Estimated by a model fitted to DFT

We ran ML-HSE on a Br–K defect pair (Br_O–K_i) in quartz (silicon(IV) oxide) (P3_221) (remark: shallow levels aren't counted) and found that its (0/2+) CTL above the VBM is 4.28 eV.

When a Mn–vacancy defect pair (Mn_Hf–V_O) in ferroelectric orthorhombic hafnium(IV) oxide is calculated with ML-estimated HSE (remark: shallow levels aren't counted), the (1−/0) CTL above the VBM is 4.16 eV.

We ran ML-predicted HSE on an O–Cu defect pair (O_Si–Cu_i) in 4H-carborundum (remark: shallow levels aren't counted) and found that its (1−/0) CTL above the VBM is 2.26 eV.